ML-DFT-r2SCAN gives crystalline Hf3TaN4 on top of a-ZrO2 (remark: a learned potential made the glass) a W_sep (unrelaxed) of 1.61 J/m2.